Estimates, from a fitted model

ML-estimated total thermal conductivity [W/(m K)]:
Sr5P3HO12: 1.67
KSbTe2: 0.80
Cs1.62Rb0.38Hg6S7: 0.487
Tb8Sb0.5Bi1.5S15: 0.79
SbV3(PbO4)3: 1.16
NbCu3S3.97Se0.03: 3.92
Tl3BiTe3: 0.358
Yb0.95Nd0.05VO4: 4.05